# Output of a DFT surrogate for known or invented materials (not simulated directly)

Calculations on the (202̄1) facet of InZr₂SiN₅ (No. 194) with ML-DFT (r2SCAN) yield an ionisation energy of 4.8 eV. Calculations on the (010) surface of Be2PN3 (Cc) with ML-DFT (r2SCAN) yield an ionisation energy of 6.5 eV. With ML-r2SCAN+U, we obtain for the (21̄1̄3) facet of manganese hafnium tin oxide Mn₂HfSnO₆ (No. 146) an ionisation energy of 5.4 eV. With ML-DFT (r2SCAN), we obtain for the (001) surface of KRbMoO4 (P212121) an ionisation energy of 6.0 eV. With ML-DFT (r2SCAN), we obtain for the (001) facet of manganese copper niobium sulfide MnCu₂NbS₄ (No. 111) an ionisation energy of 4.9 eV. With ML-DFT (r2SCAN), we obtain for the (101) surface of Ca2LaYPd2O9 (C2) an ionisation energy of 5.0 eV. Calculations on the (100) facet of copper lanthanum selenide CuLaSe (No. 198) with ML-DFT (r2SCAN) yield an ionisation energy of 3.6 eV. Calculations on the (010) surface of InGaSe3 (Cmc21) with ML-r2SCAN+rVV10 yield an ionisation energy of 6.4 eV. Calculations on the (102) facet of H₁₉PbC₁₉N₃ (No. 128) with ML-r2SCAN+rVV10 yield an ionisation energy of 5.1 eV. With ML-r2SCAN+rVV10, we obtain for the (011) facet of Zn₄Se₃S (No. 4) an ionisation energy of 6.1 eV. Calculations on the (010) facet of rubidium sodium telluride RbNaTe₅ (No. 8) with ML-r2SCAN+rVV10 yield an ionisation energy of 4.4 eV. Calculations on the (110) facet of neodymium tungsten nitride NdWN₃ (No. 33) with ML-DFT (r2SCAN) (remark: 4f levels left out) yield an ionisation energy of 5.1 eV. Calculations on the (101̄4) facet of AgSbS₂ (No. 166) with ML-DFT (r2SCAN) yield an ionisation energy of 4.4 eV. Calculations on the (102) facet of CdB₂SiN₄ (No. 121) with ML-DFT (r2SCAN) yield an ionisation energy of 5.3 eV. With ML-DFT (r2SCAN), we obtain for the (110) facet of lanthanum indium selenide La₃InSe₆ (No. 36) an ionisation energy of 5.2 eV. With ML-DFT (r2SCAN), we obtain for the (20-1) surface of K2Dy4Cu4S9 (C2/m) (remark: 4f levels left out) an ionisation energy of 3.6 eV. Calculations on the (112̄) facet of calcium hafnium nitride Ca₅Hf₂N₆ (No. 15) with ML-DFT (r2SCAN) yield an ionisation energy of 2.8 eV. Calculations on the (112) surface of BaTa2Si4O14 (Cmm2) with ML-DFT (r2SCAN) yield an ionisation energy of 6.6 eV. Calculations on the (100) surface of ZnIn4As4Te (Cc) with ML-r2SCAN+rVV10 yield an ionisation energy of 5.1 eV. Calculations on the (001) facet of magnesium calcium titanium sulfide MgCaTiS₄ (No. 91) with ML-r2SCAN+rVV10 yield an ionisation energy of 5.9 eV. With ML-r2SCAN+rVV10, we obtain for the (0001) facet of lead zirconium oxide PbZrO₃ (No. 148) an ionisation energy of 5.0 eV. Calculations on the (001) facet of calcium ytterbium tantalum oxide CaYbTaO₅ (No. 61) with ML-DFT (r2SCAN) yield an ionisation energy of 5.4 eV. With ML-r2SCAN+U, we obtain for the (10-10) surface of Bi2O3 (P63) an ionisation energy of 5.5 eV. Calculations on the (110) facet of rubidium yttrium neptunium selenide Rb₂YNpSe₄ (No. 10) with ML-DFT (r2SCAN) yield an ionisation energy of 3.3 eV.